Approximate values from a learned model for known or invented materials (not calculations)

[ML-r2SCAN meta-GGA] Sc3Si5/AlGaN2(10-10) contact: interface energy E_int = 0.17 J m-2
[ML-r2SCAN meta-GGA] Au4La3Y (P4/mmm, tetragonal): predicted energy band gap = 0.00 eV